Machine-learning estimates, not calculations

ML-estimated r2SCAN+rVV10 run on Pm-3m ThTe(111) on P212121 BaGeO3(001) (remark: this method failed a lab check: work of separation) finished: W_sep = 1.4 J/m²
ML-estimated r2SCAN+rVV10 run on Ca₃WO₆(010) covered by WC(10-11) (remark: this method failed a lab check: work of separation) finished: W_sep = 2.1 J/m²